Machine-learning estimates, not calculations

According to surrogate r2SCAN+rVV10, cubic VIr3(111) on a monoclinic Te2O5(001) substrate (remark: this method failed a lab check: work of separation) has an ideal work of separation (W_sep) of 1.98 J/m2.
At the surrogate r2SCAN+rVV10 level, cubic TmTl(110) on an orthorhombic Co2Si(100) substrate shows an ideal work of separation (W_sep) of 3.49 J/m2.
At the surrogate r2SCAN+rVV10 level, orthorhombic YGe(010) on a rhombohedral RbNdSe2(10-11) substrate (remark: this method failed a lab check: work of separation) shows an ideal work of separation (W_sep) of 0.76 J/m2.
According to surrogate r2SCAN+rVV10, hexagonal Hf5Al3N(10-10) on an orthorhombic LiC(101) substrate (remark: this method failed a lab check: work of separation) has an ideal work of separation (W_sep) of 1.16 J/m2.
At the surrogate r2SCAN+rVV10 level, cubic HoRh(110) on a hexagonal NiSb(0001) substrate shows an ideal work of separation (W_sep) of 3.13 J/m2.
According to surrogate r2SCAN+rVV10, cubic Na(110) on an orthorhombic Zr2Se(100) substrate has an ideal work of separation (W_sep) of 0.86 J/m2.
At the surrogate r2SCAN+rVV10 level, CuZn(110) on C-ended Ti3AlC(001) (antiperovskite structure) (remark: this method has passed no lab check, and failed one on pairs that react) shows a separation work of 2.57 J/m2.
According to surrogate r2SCAN+rVV10, Pmc21 InGaN2(100) [wurtzite (11-20)] on F-43m InP(110) has an ideal work of separation (W_sep) of 1.43 J/m2.